According to ML-r2SCAN, the (10-10) surface of lanthanum zinc gallium sulfide La3ZnGaS7 (space group P63, No. 173) has a DFT-r2SCAN adsorption energy of atomic hydrogen of 0.60 eV.
At the ML model of a dielectric-dependent hybrid with spin–orbit coupling level, the strontium zirconate/yttrium indium oxide heterojunction, strained to K0.5Ag0.5TaO3 (001) (remark: this method failed a lab check) shows an electron barrier from SrZrO3 into YInO3 of -0.35 eV.
At the ML-r2SCAN level, the (111) surface of Ti-Al-In-Fe compound TiAlInFe5 (space group Fm-3m, No. 225) shows a vacuum work function of 4.20 eV.
At the ML-r2SCAN level, HfW2 on a silicon (110) substrate shows an interfacial energy γ of 0.23 J/m^2.
At the ML-r2SCAN level, Mg3SiO (space group Pnma, No. 62) shows a hole eff. mass of 0.243 m₀.
At the ML-r²SCAN+rVV10 level, TaBiSe5 in bilayer form (remark: this method failed a lab check) shows a work of separation of 0.320 J/m^2.
According to ML-r²SCAN+D4, Na8Zn7In8RhF32 (space group P-1, No. 2) has a predicted energy gap of 0.60 eV.
According to ML-r²SCAN with HSE06's shift, amorphous Ge10Sb14Te64Se12 (remark: a learned potential made the glass; this method failed a lab check) has a predicted optical band gap (Tauc) of 0.64 eV.
According to ML-r2SCAN, GdB2 on 3C-SiC(110) has an interfacial energy γ of 2.06 J/m^2.
At the ML-HSE06 level, the nickel tantalum fluoride NiTa2F12 (space group P-1, No. 2) shows a high-frequency dielectric constant of 2.26.
According to ML-r2SCAN, the Hf-Zn-Ga compound Hf3Zn4Ga2 (space group C2/m, No. 12) has a free-carrier plasma frequency of 4.06 eV.
At the ML-r²SCAN+U level, the (100) surface of iron nickel oxide FeNi9O10 (space group I-43d, No. 220) shows an ionisation energy of 4.40 eV.
According to ML-r2SCAN, K3SbSe4 (potassium tetraselenoantimonate) (space group Cmc21, No. 36) has a predicted energy gap of 1.79 eV.
At the ML model of the study of a defect (r²SCAN, against HSE06's band edges) level, a Si-for-Al substitution in indium aluminum nitride InAlN2 (space group Pmc21, No. 26) (remark: further charges may be stable) shows a defect formation energy (DFE) with EF at the center of the band gap, under defect-favoring growth conditions of -0.69 eV.
At the ML-r²SCAN+rVV10 with HSE06 band edges level, 1L-ZrS2 contacted by HfSiS (remark: this method failed a lab check) shows an n-type Schottky barrier height of 0.26 eV.
According to ML-r²SCAN with HSE06 band edges, a F-for-O substitution in strontium yttrium aluminum oxide Sr6Y2Al4O15 (space group C2, No. 5) (in the growth limit that most favours this defect) (remark: further charges may be stable) has a formation energy with the Fermi level at midgap of -0.67 eV.